A fitted model's guesses for known or invented materials (not first-principles results)

| Compound | Symmetry | Case | Theory | Remark | Result |
|---|---|---|---|---|---|
| amorphous Ge5Se49Si14Te32 | - | - | an ML model of a learned potential | - | specific mass 4.21 g/cm^3 |
| R-3m KYS2(10-14) on P42/mnm SnO2(100), fit 3 | - | - | ML-r²SCAN+rVV10 with HSE06 band edges | - | valence band offset of KYS2 with respect to SnO2 2.40 eV |
| molybdenum ditelluride monolayer supported on Td-WTe2 | - | - | ML-r²SCAN+rVV10 | - | work of adhesion W_adh for rigid separation 0.29 J/m2 |
| amorphous Se81Sn19 | - | - | ML-r²SCAN+rVV10 | a learned potential made the glass | Young's modulus (Y) 15.5 GPa |
| niobium phosphide (103)/tetragonal zirconia(001) interface | - | - | ML-r²SCAN+rVV10 | this method failed a lab check | interface separation energy 0.99 J/m2 |
| junction between calcium zirconate and lead zirconate (substrate: NdScO3(001)) | - | - | an ML model of a dielectric-dependent hybrid with spin–orbit coupling | this method failed a lab check | valence band offset of CaZrO3 with respect to PbZrO3 -1.27 eV |
| TaRu(101) on zinc diphosphide (001) | - | - | ML-r²SCAN+rVV10 with HSE06 band edges | this method failed a lab check | n-type Schottky barrier height 0.84 eV |
| Li4CaGd2Al2N6 | C2/m | - | ML-DD-r²SCANH with spin-orbit coupling | - | estimated band gap 3.54 eV |
| La2Pt6AlSi | Pmmn | - | ML-DFT-r2SCAN | - | resistivity ρ at 300 K 43.3 uOhm cm |
| amorphous Sb33As8P12Se47 | - | - | ML-r²SCAN+rVV10 | a learned potential made the glass | gravimetric density 4.96 g/cm^3 |
| tetragonal Cr4C3N | P4mm, No. 99 | (102) surface plane | ML-DFT-r2SCAN | - | specific surface energy 3.23 J/m2 |
| Er5Si3 on Si(111) | - | - | ML-DFT-r2SCAN | - | interface energy 0.58 J/m2 |
| iron diarsenide (010) grown on Pb2OClF(010) | - | - | ML-r²SCAN+rVV10 with HSE06 band edges | - | valence band offset of FeAs2 with respect to Pb2OClF 1.49 eV |
| K4RbZn3Ga2H17 | P21 | - | ML-DFT-HSE06 | - | estimated band gap 5.20 eV |
| hexagonal CuYO2 | P6_3/mmc, No. 194 | interstitial hydrogen (H_i) | ML-r²SCAN with HSE06 band edges | further charges may be stable | trap level Et − Ev (0/+) 1.52 eV |
| K2Pb3Br8 | P3121 | - | ML-r²SCAN and r²SCAN+rVV10 | - | high-frequency dielectric constant ε∞ 3.85 |
| hexagonal Al3AuPd5 | P6_3/mcm, No. 193 | (10-10) surface plane | ML-DFT-r2SCAN | - | electron work function 4.69 eV |
| LiBeTiF7 | P213 | - | ML-r²SCAN+U | - | estimated band gap 5.30 eV |
| rhombohedral CuIr2Si4 | R-3m, No. 166 | - | ML-DFT-r2SCAN | - | bulk modulus K 186 GPa |
| Ca5Ti4O13 | Cmc21 | - | ML-DFT-r2SCAN | - | hole eff. mass 5.1 m_e |
| junction between Si0.6875Ge0.3125 and aluminum arsenide (substrate: Ge(110)) | - | - | ML-HSE06 with spin–orbit coupling | this method failed a lab check | conduction band offset of AlAs with respect to Si0.6875Ge0.3125 0.26 eV |
| AlAs/In0.25Al0.625Ga0.125P on Ge(110) | - | - | ML-HSE06 with spin–orbit coupling | this method failed a lab check | valence band offset of AlAs with respect to In0.25Al0.625Ga0.125P 0.23 eV |
| monoclinic SnHfO3 | P2_1/c, No. 14 | interstitial hydrogen (H_i) | an ML model of the study of a defect (r²SCAN, against HSE06's band edges) | further charges may be stable | ΔEf of the defect at midgap under optimal growth conditions for its formation 1.18 eV |
| tetragonal CdRu2Tm3 | P4/mmm, No. 123 | - | ML-r²SCAN, quasi-harmonic to first order | - | r²SCAN orientation-averaged coefficient of linear thermal expansion at 300 K 9.7 ppm/K |